# Approximate values from a learned model for known or invented materials (not simulated directly)

Ba$_{3}$In$_{2}$P$_{4}$ (space group Pnnm) was studied in ML-r2SCAN+rVV10, where its mean electron mass equals 0.26 electron masses.

CsHgSb (space group P6$_{3}$/mmc) was studied in ML-r2SCAN+rVV10, where its predicted band gap equals 0.0 eV.

Within ML-r2SCAN with HSE06 band edges, the β-Ga$_{2}$O$_{3}$ ($\bar{2}$01)/ScAg$_{4}$ interface (remark: this method failed a lab check) is found to have an electron barrier of -0.1 eV.

a PtO$_{2}$ (010) [Pnnm]/CuGaTe$_{2}$ (110) [I$\bar{4}$2d] junction was studied in ML-r2SCAN+rVV10 (remark: this method failed a lab check), where its work of separation equals 1.7 J/m².

Y3Mo on amorphous HfO2 was studied in ML-r²SCAN (remark: a learned potential made the glass; this method failed a lab check), where its effective work function equals 3.3 eV.

amorphous C28H46Si26 at 1.795 g/cm³ was studied in ML-r2SCAN+rVV10 (remark: a learned potential made the glass), where its formation energy equals 0.0 eV/atom.

Within ML-r²SCAN, the (110) facet of Ni$_{5}$Ir$_{10}$Rh$_{3}$W$_{6}$ (space group Cm) is found to have a work function of 4.8 eV.

the BiGaO$_{3}$ (001) [Pcca]/ZnPtF$_{6}$ (01$\bar{1}$2) [R$\bar{3}$] interface was studied in ML-r2SCAN+rVV10 with HSE06 band edges, where its valence offset (film less substrate) equals 1.6 eV.

BaSr$_{3}$O$_{4}$ (space group Pmn2$_{1}$) was studied in ML-r²SCAN, where its electronic permittivity equals 3.4.

monolayer PtTe2 on Re(0001) was studied in ML-r2SCAN+rVV10 with HSE06 band edges (remark: this method failed a lab check), where its electron barrier equals 0.9 eV.

Within ML-r2SCAN+rVV10, the (201) facet of SnTe (space group Pnma) (from the bulk band edges) is found to have an ionization potential of 4.5 eV.

the amorphous SiO$_{2}$/HfO$_{2}$ interface modified by a layer of promethium oxide was studied in ML-r²SCAN (remark: a learned potential made the glass; this method failed a lab check; the HfO2 is largely crystalline), where its threshold shift equals -0.55 V.

Within ML-r2SCAN with hybrid band edges, amorphous Sn$_{0.9}$Hf$_{0.1}$O$_{1.22}$N$_{0.52}$ on a GaN substrate (remark: a learned potential made the glass; this method failed a lab check) is found to have an electron barrier of -0.7 eV.

Within ML-r2SCAN with HSE06 band edges, N on O's site in Gd2IrO5 (space group P21) (remark: further charges may be stable) is found to have a transition level above valence band (+1/0) of 0.5 eV.

Within ML-r2SCAN+rVV10 with HSE06 band edges, Pnma PtSi(100) on P63/mmc GaSe(0001) (remark: this method failed a lab check) is found to have an electron barrier of 0.6 eV.

Within ML-r2SCAN+rVV10 with HSE06 band edges, NdAlO$_{3}$ (10$\bar{1}$1) [R$\bar{3}$c] with a Cu$_{3}$Al (001) [Pmmn] overlayer (remark: this method failed a lab check; 4f levels left out) is found to have an electron barrier of 1.6 eV.

Within ML-r²SCAN, Gd3ScO6 (space group Ia-3) is found to have a hole mass of 4 m_e.

V$_{2}$B (space group Pnnm) was studied in ML-r2SCAN, quasi-harmonic to first order, where its mean linear thermal expansion at 300 K by r2SCAN equals 6 10⁻⁶/K.

Migration of the sulfur vacancy in Ca$_{3}$VCoS$_{4}$O$_{3}$ (space group P6$_{3}$) (ion charge: 2, path: the easiest) was studied in ML-HSE06 on a learned potential's paths, where its migration barrier equals 0.7 eV.

Within ML-r²SCAN, the GaAs (100)/Ta$_{5}$Si$_{3}$ interface is found to have an interface energy of 1.4 J/m².

Within ML-r²SCAN, the neutral point defect $\mathrm{v_{Sc}}$ in Sc$_{2}$ZrGeN (space group Cmcm) (Sc-rich limit) is found to have a defect formation energy of 3.0 eV.

The neutral point defect $\mathrm{v_{Te}}$ in K$_{3}$Y$_{2}$In$_{3}$Te$_{6}$S$_{3}$ (space group Cmc2$_{1}$) (Te-rich limit) was studied in ML-r2SCAN+rVV10, where its defect formation energy equals 1.8 eV.

Cmce KO(110) on I4/mmm Ca4Sb2O(001) was studied in ML-r2SCAN+rVV10 with HSE06 band edges, where its valence offset (film less substrate) equals -2.5 eV.

SrAuF$_{5}$ (space group I4mm) was studied in ML-r²SCAN, where its shear modulus equals 13 GPa.